Estimated by a model fitted to DFT

1. monoclinic HfO$_2$ (P2$_1$/c, monoclinic), B-C pair (B$_\text{Hf}$–C$_\text{i}$): ML-estimated HSE06 (remark: shallow levels aren't counted) (1−/3−) charge transition level above the VBM 4.14 eV
2. wurtzite AlN (P63mc), C on Al's site next to Sc on Al's site: ML-HSE06 (remark: shallow levels aren't counted) (1−/3−) charge transition level above the VBM 4.97 eV